- Ag5 F18 Rb3 Ti1 (P21): ML-r²SCAN elastic modulus c33 57 GPa
- Mg1 N2 Si1 (P21/c): ML-r²SCAN elastic modulus c33 316 GPa
- Sc2Mn3RuSi4 (P-4m2): ML-r²SCAN elastic modulus c33 248 GPa
- Hf1 Si4 Ti3 (Pm): ML-r²SCAN elastic modulus c33 269 GPa
- Ba2 Ga7 Y1 (P-4m2): ML-r²SCAN elastic modulus c33 93 GPa
- HfRh2Zn3 (P4/mmm): ML-r²SCAN elastic modulus c33 195 GPa
- Fe1 Ru6 V1 (P4/mmm): ML-r²SCAN elastic modulus c33 402 GPa
- Ir1 Pt1 Sb1 Y1 (P4/mmm): ML-r²SCAN elastic modulus c33 216 GPa